Q: What does ML-r2SCAN+rVV10 give for ordered Cs0.5RbLi0.5Zr2Te5 (R3, no. 146) (temperature: 300)?
A: The isotropic average of the lattice thermal conductivity tensor at 300 K without isotopic disorder (phonon Boltzmann equation, r2SCAN meta-GGA) is 0.5 W/(m K).

Q: What does ML-r2SCAN+rVV10 give for corundum-type Al2O3 (11−20) covered by Na (110) (remark: this method failed a lab check)?
A: The interfacial work of separation is 0.8 J/m².

Q: What does ML-r2SCAN with HSE06 band edges give for a H interstitial (H_i) in ZnWO3F2 (Cmcm, no. 63) (remark: further charges may be stable)?
A: The (+1/0) defect level above the top of the valence band is 4.1 eV.

Task: estimate the ML-r2SCAN result for the (110) surface of LaWN3 (P4mm).
Answer: surface energy 1.4 J/m²

Task: estimate the ML-r2SCAN+rVV10 with HSE06 band edges result for a Zn monovacancy (V_Zn) in Cu2ZnTiTe4 (I-42m, no. 121) (in the growth that favours it most) (remark: further charges may be stable).
Answer: midgap formation energy 0.5 eV

Q: What does ML-r2SCAN, quasi-harmonic to first order give for Zn3Ga2N4 (P63/mmc, no. 194)?
A: The mean linear thermal expansion coefficient at 300 K from r2SCAN is 7 ×10⁻⁶ K⁻¹.

Q: What does ML-r2SCAN with HSE06 band edges give for a P monovacancy (V_P) in Cu4SnP8 (I41/a, no. 88) (in the growth that favours it most) (remark: further charges may be stable)?
A: The midgap formation energy is 1.8 eV.

Q: What does ML-DD-RSH-CAM give for Nb on Cu's site in CuNbO3 (P21/c) (remark: further charges may be stable)?
A: The (+1/0) defect level above the top of the valence band is 1.9 eV.

Q: What does ML-r2SCAN give for Ti3AuAl2 (Cmm2)?
A: The bulk elastic modulus is 130 GPa.

Q: What does ML-r2SCAN with HSE06 band edges give for a native Sn interstitial (Sn_i) in SnSb2O7 (Pnma, no. 62) (remark: further charges may be stable)?
A: The (+1/0) defect level above the top of the valence band is 2.7 eV.

Task: estimate the ML-HSE06 result for CsYO2 (P63/mmc).
Answer: ε_inf 3.7

Q: What does ML-r2SCAN give for FeGe on an InP (001) substrate?
A: The interface energy E_int is 1.3 J/m².

Q: What does an ML model of a dielectric-dependent hybrid with spin–orbit coupling give for the junction between Ba0.5Sr0.5Ti0.5Ge0.5O3 and KNb0.5Sb0.5O3, coherently strained to (001)-oriented Ba0.5Ca0.5TiO3 (remark: this method failed a lab check)?
A: The ΔE_v (Ba0.5Sr0.5Ti0.5Ge0.5O3 relative to KNb0.5Sb0.5O3) is 0.6 eV.

Q: What does ML-r2SCAN+D4 give for the (110) surface of ZnP3Se6 (C2)?
A: The ionisation energy is 5.7 eV.

Q: What does ML-HSEsol give for CsAuSnS3 (C2/m, no. 12)?
A: The formation energy from the elements is -0.7 eV per atom.

Task: estimate the ML-r2SCAN+rVV10 result for cubic Yb (100) with a face-centered cubic Ac (111) overlayer (remark: this method failed a lab check).
Answer: interfacial work of separation 1.3 J/m²

Q: What does ML-r2SCAN+rVV10 give for C12H24ZnN10O10 (P-1, no. 2)?
A: The electron band mass is 9 m0.

Task: estimate the ML-r2SCAN result for the (213) surface of Ti7AlZn (I4/mmm).
Answer: surface energy 2.0 J/m²

Task: estimate the ML-r2SCAN result for CaCo3Ge (P3m1, no. 156).
Answer: ω_p 4.1 eV

Q: What does ML-r2SCAN+rVV10 give for ZnGa2O4 (001) covered by Tl (0001) (remark: this method failed a lab check)?
A: The interfacial work of separation is 0.7 J/m².

Q: What does ML-r2SCAN give for YCu2 on a β-Ga2O3 (001) substrate?
A: The interface energy E_int is -3.2 J/m².

Task: estimate the ML-r2SCAN result for CdPt5P (Pmn21, no. 31) (remark: without LO-TO splitting).
Answer: highest optical phonon frequency at Γ 382 cm⁻¹

Task: estimate the ML-r2SCAN+rVV10 result for Sr2ZnSbAs (Cmc21, no. 36).
Answer: hole effective mass m_h* 0.29 m0

Task: estimate the ML-HSE06 result for LuAuO2 (P63/mmc, no. 194).
Answer: ε_inf 4.8